Estimated by a model fitted to DFT

ML-predicted HSE06 predicts that the K_Hf substitutional defect directly beside one Se atom in place of a host O atom in ferroelectric orthorhombic HfO2 has a fixed-charge binding energy for K_Hf(-3) + Se_O(0) → K_Hf–Se_O(-3) of 0.58 eV.
ML-HSE06 predicts that a nearest-neighbor pair of aluminum at a germanium site and silver at a germanium site in germanium has a complex binding energy with E_F at the conduction band's bottom of -0.03 eV.
ML-predicted HSE06 predicts that Fe substituting for Al paired with an Y atom occupying an Al site in α-Al2O3 has a binding energy for Fe_Al(-1) + Y_Al(0) → Fe_Al–Y_Al(-1) of 0.23 eV.
surrogate HSE06 predicts that a single K interstitial with the H interstitial as its nearest neighbour in 4H-SiC has a pair binding energy for a Fermi level at mid-gap of 0.49 eV.